A (110) slab of VMgSiO<sub>4</sub> [P4<sub>1</sub>22] was studied in ML-r2SCAN, where its specific surface energy equals 1.65 J/m2.
Within ML-r2SCAN+rVV10, bilayer TaTe<sub>4</sub>Se (remark: this method failed a lab check) is found to have an energy per unit area required to separate the layers of 0.338 J/m2.
Within ML-r2SCAN with hybrid band edges, the 1L-WSe<sub>2</sub>–a-LuNbO<sub>4</sub> interface (remark: a learned potential made the glass; this method failed a lab check) is found to have a ΔE<sub>c</sub> (LuNbO<sub>4</sub> relative to WSe<sub>2</sub>) of 0.61 eV.
Al3O3(PO4) [P31m] was studied in ML-r2SCAN, where its static ε<sub>r</sub> equals 6.43.
olivine NiMgSiO<sub>4</sub> was studied in ML-HSE06, where its high-frequency dielectric constant ε<sub>∞</sub> equals 3.07.
Within ML-r2SCAN, a (10-1) slab of Ca<sub>2</sub>Cs<sub>3</sub>SbO<sub>6</sub> [C2/m] is found to have an ionization potential of 3.16 eV.
Within ML-r2SCAN, a (100) slab of WNb<sub>35</sub>Te<sub>18</sub> [Cm] is found to have a specific surface energy of 0.45 J/m2.
Mn<sub>2</sub>FeS<sub>4</sub> [C2/m] was studied in ML-r2SCAN (remark: without LO-TO splitting), where its highest optical phonon frequency at Γ equals 330 cm-1.
Within ML-r2SCAN with HSE06's shift, amorphous tellurium silicon oxide (Si/(Te+Si) = 0.32) (remark: a learned potential made the glass; this method failed a lab check) is found to have a predicted optical gap E<sub>opt</sub> from Tauc extrapolation of 3.68 eV.
the Al<sub>0.5</sub>Ga<sub>0.5</sub>As<sub>0.25</sub>Sb<sub>0.75</sub>/InAs<sub>0.625</sub>P<sub>0.1875</sub>Sb<sub>0.1875</sub> heterojunction (substrate: In<sub>0.875</sub>Al<sub>0.125</sub>As(001)) was studied in ML-HSE06+SOC (remark: this method failed a lab check), where its valence band step from InAs<sub>0.625</sub>P<sub>0.1875</sub>Sb<sub>0.1875</sub> to Al<sub>0.5</sub>Ga<sub>0.5</sub>As<sub>0.25</sub>Sb<sub>0.75</sub> equals 0.10 eV.
TlAg3F8 [I4/mmm] was studied in ML-r2SCAN, where its heat of formation equals -1.47 eV per atom.
Within ML-r2SCAN, Lu<sub>4</sub>Se<sub>3</sub>SO<sub>2</sub> [P3m1] (at 300 K) is found to have a lattice thermal conductivity κ<sub>l</sub> in the absence of isotopic disorder of 5.1 W/mK.